Approximate values from a learned model for real and hypothetical materials (not calculations).

According to ML-HSE06, the (100) face of As₄Ge₂Sr₃ (C2/c) (from the bulk band edges) has a valence band maximum below the vacuum level of 3.59 eV.
At the ML-HSE06 level, Mg₄O₅Ru (I4/m) shows a high-frequency dielectric constant of 4.00.
At the ML-r2SCAN level, Se₄SrV₂ (Pbcm) (temperature: 300) shows a mean κ_lat at 300 K with no phonon–isotope scattering (r2SCAN phonon BTE) of 2.35 W m⁻¹ K⁻¹.
At the ML-r²SCAN+rVV10 level, amorphous Hf51Y20La18Ti11 oxide (remark: a learned potential made the glass) shows an E of 122 GPa.
At the ML-r2SCAN level, Mg33Zn11In4Au4 (C2/m) shows a bulk modulus B0 of 53 GPa.
At the ML-r2SCAN level, V3SiTe2 (P63/mmc) shows a shear modulus G of 20.3 GPa.
According to ML-r²SCAN+rVV10 with HSE06 band edges, a La₂BiO₂(103) (I4/mmm) contact on RbF(100) (Fm-3m) (remark: this method failed a lab check) has an electron Schottky barrier of 1.19 eV.
At the ML-DD-RSH-CAM level, ruthenium at the tin position in BiO₆SbSn (P-31c) (remark: further charges may be stable) shows a (0/-1) thermodynamic transition level above the valence band edge of 2.31 eV.
At the ML-r²SCAN+rVV10 level, CoSe₆V₂ (P-1) shows an estimated band gap of 0.00 eV.
At the ML-HSE06 level, the (100) surface of Ag2PdF6 (Cmce) (from the bulk band edges) shows a valence band maximum below the vacuum level of 8.38 eV.
At the ML-r2SCAN level, La and Si on each other's sites in La2SiO5 (P-1) (charge: 0) shows a site-exchange energy for two neighboring atoms of 4.86 eV.
According to ML-r²SCAN+rVV10 with HSE06 band edges, the tellurium vacancy in ordered MgTe₀.₅Se₀.₅ (P3m1) (in the growth that favours it most) (remark: further charges may be stable) has a formation energy with the Fermi level at midgap of 1.39 eV.
According to ML-HSE06, Al₄F₄O₁₆RaSr₁₁ (C2/m) has a high-frequency dielectric constant of 3.04.
According to ML-r2SCAN, non-crystalline Co₆₃Nb₁₄P₂₃ (at.%) (remark: a learned potential made the glass) has a material density of 8.07 g/cc.
At the ML-r²SCAN+rVV10 level, a PtS₂(0001) (P-3m1)/Ca₂Ge(100) (Pnma) stack (remark: this method failed a lab check) shows a work of interfacial separation of 1.07 J/m².
At the ML-r²SCAN+rVV10 level, Ge₂₂Si₆Te₆₇Se₅ glass (at.%) (remark: a learned potential made the glass) shows an E of 19.4 GPa.